Surrogate-model predictions for known or invented materials:

Within ML-r2SCAN and r2SCAN+rVV10, F1 Nb1 O3 Te1 (P2_1/c) is found to have an electronic dielectric constant of 4.71.
A dilute Pd solute in fcc gallium was studied in ML-DFT-r2SCAN, where its ΔH_sol (elemental solute reference) equals -0.92 eV.
the Sn(100)/aluminium diboride-type MgB2(10−11) interface was studied in ML-r2SCAN+rVV10 (remark: this method failed a lab check), where its work of separation equals 1.52 J/m².
Within an ML model of a learned potential, amorphous Ga34Te14S52 (at.%) is found to have a density (d) of 3.74 g/cm^3.
Within ML-r2SCAN with HSE06's shift, amorphous SiO2–B2O3–Y2O3 (54 mol% SiO2, 24.1 mol% B2O3, 21.9 mol% Y2O3) (remark: a learned potential made the glass; this method failed a lab check) is found to have an estimated Tauc gap energy E_T of 6.61 eV.
Within ML-r2SCAN+rVV10 with HSE06 band edges, the Si_{Se} defect in Se3 Te1 Zn4 (P-43m) (in the growth that favours it most) (remark: further charges may be stable) is found to have a formation energy (E_F = E_g/2) of 2.29 eV.
Within ML-r2SCAN+rVV10, amorphous TeO2–TiO2–SiO2 (65 mol% TeO2, 30 mol% TiO2, 5 mol% SiO2) (remark: a learned potential made the glass) is found to have a mass per unit volume of 4.95 g/cm^3.
Within ML-DFT-r2SCAN, Cl1 O3 V1 Zn1 (Pnma) (at 300 K) is found to have an isotope-pure lattice thermal conductivity (LTC) of 1.82 W/mK.
The (101) face of Ge2 Mn1 Nb1 (P2_1) was studied in ML-DFT-r2SCAN, where its electron work function equals 4.55 eV.
Cr2 N6 Th3 (P1) was studied in ML-DFT-r2SCAN, where its electrical resistivity at 300 K equals 109 μΩ cm.
Cu4MgO3 (Immm) was studied in ML-DFT-r2SCAN, where its formation energy equals -1.01 eV/atom.
Within an ML model of a dielectric-dependent hybrid + SOC, the β-Al0.75In0.5Ga0.75O3/β-(AlxIn1−x)2O3 (x = 0.75) heterojunction, strained to β-Ga2O3 (010) (remark: this method failed a lab check) is found to have a barrier height for holes going from β-Al0.75In0.5Ga0.75O3 to β-Al1.5In0.5O3 of 0.27 eV.
Within ML-DFT-r2SCAN, Ni56Hf44 glass (at.%) (remark: a learned potential made the glass) is found to have an E_form of -0.37 eV/atom.
Fm-3m ThP(100) on I4/mmm Sr2TiO4(001) was studied in ML-r2SCAN+rVV10 with HSE06 band edges (remark: this method failed a lab check), where its electron barrier height equals 0.01 eV.
amorphous Fe36Ni17B35Zr12 was studied in ML-DFT-r2SCAN (remark: a learned potential made the glass; the modulus is about 15% above a fully relaxed glass's), where its Young's modulus E equals 182 GPa.
Within ML-r2SCAN with HSE06's shift, amorphous ZrO2–Al2O3–P2O5 (73.4 mol% ZrO2, 20.3 mol% Al2O3, 6.3 mol% P2O5) (remark: a learned potential made the glass; this method failed a lab check) is found to have an estimated Tauc gap energy E_T of 5.34 eV.
Within ML-r2SCAN+rVV10, Ba2 Se3 Te1 (Immm) is found to have an estimated bandgap of 0.00 eV.
Lu1 O6 Sb1 Sr2 (P2_1/c) was studied in ML-DD-RSH-CAM, where its estimated bandgap equals 7.23 eV.
Within ML-HSE06 + SOC, the AlP/InxAl1−xAs (x = 0.5625) heterojunction, strained to InAs (001) (remark: this method failed a lab check) is found to have a barrier height for electrons going from AlP to In0.5625Al0.4375As of 0.09 eV.
Within ML-DFT-HSE06, palladium trifluoride (PdF3) (P321) is found to have an estimated bandgap of 1.23 eV.
Within ML-HSE06 + SOC, In0.1875Ga0.8125As0.25Sb0.75/Al0.9375Ga0.0625Sb on In0.125Al0.875Sb(001) (remark: this method failed a lab check) is found to have a barrier height for holes going from In0.1875Ga0.8125As0.25Sb0.75 to Al0.9375Ga0.0625Sb of 0.41 eV.
PtSe2 monolayer on a Cd(10-10) electrode was studied in ML-r2SCAN+rVV10 with HSE06 band edges (remark: this method failed a lab check), where its electron barrier height equals 0.68 eV.
Li6 Nb1 S8 Sb1 (P-4m2) was studied in ML-DFT-HSE06, where its electronic dielectric constant equals 3.65.
The (0001) face of Ac1 Li1 Se2 (R-3m) was studied in ML-DFT-r2SCAN, where its ionization energy equals 5.08 eV.